Estimates, from a fitted model

For each compound: ML-estimated refractive index; ML-estimated Debye temperature Θ_D [K]; ML-estimated band gap [electronvolts]; ML-estimated volume per atom [Å³]
LiYH4: 2.29 583 3.11 9.44
Pr2CS2O2: 2.31 287 2.96 18.45
Li2BaS2O8: 1.59 386 7.94 12.68
RbH3Ni2S2O10: 1.63 420 4.49 11.06
orthorhombic CoPSe4 (Pnma): 3.24 203 1.27 23.1
LiZn2I4Cl: 1.93 134 4.31 33.5
H4BAsClO4N: 1.62 337 5.18 10.95
ZnSi2S2(OF)6 (R-3): 1.50 359 7.94 12.73
LiK2Ca1.98Cu0.02F7: 1.35 417 7.43 15.21
TaNi2IrO6: 2.42 438 2.36 10.46
RbNa3Ta4H6O15: 1.78 320 4.33 11.83
K0.81Na0.19FeS2O8: 1.69 403 2.56 13.49